1. Zn₀.₁₂₅Cd₀.₆₈₇₅Mg₀.₁₈₇₅S–AlGaP (Al content 31.25%) heterointerface, strained to GaAs (001): ML-HSE06 + SOC (remark: this method failed a lab check) conduction band offset ΔE_c (positive if lower in the first layer) 0.40 eV
2. Al0.375Ga0.625P/AlP on ZnS(110): ML-HSE06 + SOC (remark: this method failed a lab check) conduction band offset ΔE_c (positive if lower in the first layer) -0.38 eV